Within ML-r2SCAN with hybrid band edges, a-Mg₀.₉Hf₀.₁O₁.₁ in contact with 4H-SiC (remark: a learned potential made the glass; this method failed a lab check) is found to have a conduction-band offset ΔEc (Mg₀.₉Hf₀.₁O₁.₁ relative to 4H-SiC) of -0.03 eV.
Within ML-r2SCAN with hybrid band edges, a-Zn₀.₉Sc₀.₁O₁.₀₅ in contact with gallium antimonide (remark: a learned potential made the glass; this method failed a lab check) is found to have a conduction-band offset ΔEc (Zn₀.₉Sc₀.₁O₁.₀₅ relative to GaSb) of -0.02 eV.